Rough figures, taken from calculations and perturbed at random

approximate hybrid DFT (HSE06) gives a Si–F defect pair (Si_Hf–F_O) in baddeleyite-type hafnia a (+1/0) level relative to the valence band maximum of 4.86 eV.
approximate hybrid DFT (HSE06) gives an Y–N defect pair (Y_Zr–N_O) in ordered Hf0.5Zr0.5O2 (Pc, #7) (chemically ordered alloy) a (+2/+1) level relative to the valence band maximum of 2.16 eV.